Estimates, from a fitted model

Columns: ML-estimated elastic constant C11 [GPa]; ML-estimated Debye characteristic temperature [K]; ML-estimated bulk modulus K [GPa]
tetragonal Ni₂TmB₂N (I4/mmm, #139) = 320 410 210
Ni₂LuB₂N = 320 390 210
Nb₂N₀.₈₉O₀.₁₁ = 430 470 260
RbCsCl₂ = 37 160 17
ReSeTe = 140 240 76
Ni0.2Pt0.8 = 330 270 260
Ru0.3Rh0.7 = 480 500 280
NaBrF₆ = 27 230 16